{"formula": "AgSnTaO5", "sg": "C2/c, #15", "xc": "ML-HSE06", "clamped-ion dielectric permittivity ε(∞)": 4.05}
{"formula": "SiTe2 (10-10)/ZnGa2O4 (100) interface, fit 2", "xc": "ML-r²SCAN+rVV10", "remark": "this method failed a lab check", "work of separation (WoS) [J/m^2]": 1.07}